Surrogate-model predictions

| Formula | Functional | Remark | Interfacial work of separation [J m⁻²] |
|---|---|---|---|
| AlAs(110) [F-43m] with a HgIn(11-20) [R-3m] overlayer | ML-estimated r²SCAN+rVV10 | this method failed a lab check: work of separation | 0.9 |
| P-43m Cu3NbS4(100) on F-43m AlP(100) | ML-estimated r²SCAN+rVV10 | - | 1.4 |
| LaPd3(110) [Pm-3m] with a WB2(0001) [P63/mmc] overlayer | ML-estimated r²SCAN+rVV10 | - | 3.9 |
| Fm-3m Au(100) on Fm-3m La(111) | ML-estimated r²SCAN+rVV10 | - | 3.1 |